Estimates for ideal, clean interfaces

crystal, functional, remark, interfacial work of separation [J/m²]
ZnO (0001)A (P6₃mc)/ZrO₂ (111) (Fm-3m) interface, estimated r2SCAN+rVV10, -, 1.8
ScS (100) (Fm-3m)/PdHg (110) (P4/mmm) interface, estimated r2SCAN+rVV10, -, 1.4
NiGe (210) (MnP structure) covered by Ce (111), estimated r2SCAN+rVV10, "this method has passed no lab check, and failed one on pairs that react", 3
GaP (110) (F-43m)/K₃AuO (110) (Pm-3m) interface, estimated r2SCAN+rVV10, -, 0.5
NbRh₃ (100) (Pm-3m)/WB (001) (I4₁/amd) interface, estimated r2SCAN+rVV10, -, 5.3
F-43m TiPtSn(110) on Fm-3m CeO2(110), estimated r2SCAN+rVV10, -, 1.9
Zr (0001) (P6₃/mmc)/ZnSnO₃ (11-20) (R3c) interface, estimated r2SCAN+rVV10, this method failed a lab check: work of separation, 4.8
MoO₂ (10-1) (P2₁/c)/RbLaS₂ (0001) (R-3m) interface, estimated r2SCAN+rVV10, this method failed a lab check: work of separation, 0.3
LaCd (110) (Pm-3m)/La (111) (Fm-3m) interface, estimated r2SCAN+rVV10, -, 1.7
Fd-3m TiW(111) [bcc (111)] on Pm-3m LuMg(111), estimated r2SCAN+rVV10, -, 3.5
TbMg (110) (Pm-3m)/TlBiTe₂ (10-14) (R-3m) interface, estimated r2SCAN+rVV10, this method failed a lab check: work of separation, 1.7
P42/mnm IrO2(110) on Fm-3m TiN(100), estimated r2SCAN+rVV10, -, 2.7
GaN (10−10) (wurtzite structure) covered by Rh (001), estimated r2SCAN+rVV10, this method failed its lab check, 2.9
NiSi (011) (MnP structure) covered by Rh (001), estimated r2SCAN+rVV10, "this method has passed no lab check, and failed one on pairs that react", 4.7
P42/mnm GeO2(110) on I-42d ZnGeAs2(110), estimated r2SCAN+rVV10, -, 0.5
PrMg (100) (Pm-3m)/Cu₂S (101) (P4₃2₁2) interface, estimated r2SCAN+rVV10, this method failed a lab check: work of separation, 2.4
NbPd₃ (001) (I4/mmm)/BaO (100) (Fm-3m) interface, estimated r2SCAN+rVV10, this method failed a lab check: work of separation, 2.4
Im-3m Ta(110) on P63/mmc Ti2AlN(0001), estimated r2SCAN+rVV10, -, 5.2
CuAl (11-2) (C2/m)/YNiSb (110) (F-43m) interface, estimated r2SCAN+rVV10, this method failed a lab check: work of separation, 2.4
Ni₃Ge (111) (Pm-3m)/ScAl₃ (111) (Pm-3m) interface, estimated r2SCAN+rVV10, -, 3.4
I4/mcm Ta2B(101) on Pm-3m VIr3(100), estimated r2SCAN+rVV10, -, 5.5
Ce(111) on Si-ended CoSi(111) (FeSi structure), estimated r2SCAN+rVV10, "this method has passed no lab check, and failed one on pairs that react", 3.6
VB (010) (Cmcm)/SrSn (001) (Cmcm) interface, estimated r2SCAN+rVV10, -, 2.1
HfTe₃ (001) (P2₁/m)/PdSi (101) (Pnma) interface, estimated r2SCAN+rVV10, -, 0.9
CoAl₂O₄ (100) (Fd-3m)/ZrO₂ (001) (P4₂/nmc) interface, estimated r2SCAN+rVV10, -, 2.3
V₃Sn (111) (Pm-3n)/BAs (111)A (F-43m) interface, estimated r2SCAN+rVV10, this method failed a lab check: work of separation, 3.7
P42/nmc Nb4O5(100) on I4/mmm Ca4P2O(110), estimated r2SCAN+rVV10, this method failed a lab check: work of separation, 1.5
PdCoO₂ (01-15) (R-3m)/In (101) (I4/mmm) interface, estimated r2SCAN+rVV10, -, 2.6
CaCrO₄ (101) (I4₁/amd)/Ga₂O₃ (10-11) (R-3c) interface, estimated r2SCAN+rVV10, -, 0.8
NdS (100) (Fm-3m)/LaAsTe (001) (Pnma) interface, estimated r2SCAN+rVV10, this method failed a lab check: work of separation, 1.1
Cu₃NbS₄ (110) (P-43m)/LaGaO₃ (100) (Pnma) interface, estimated r2SCAN+rVV10, -, 1.2
YSi₂ (10-11) (P6/mmm)/Ti₂GaN (0001) (P6₃/mmc) interface, estimated r2SCAN+rVV10, -, 3.7